Learned estimates of DFT results for possibly hypothetical materials (not calculations):

According to ML-r2SCAN meta-GGA, GdLaC4 (#12) has a C66 of 34.5 GPa.